{"formula": "Fe1 Mo1 O7 P1", "sg": "C2/c", "xc": "ML-r²SCAN+U", "Debye temperature TD [K]": 430}
{"formula": "Ga4 Sr3 Zn2", "sg": "C2/m", "xc": "ML-r2SCAN", "Debye temperature TD [K]": 276}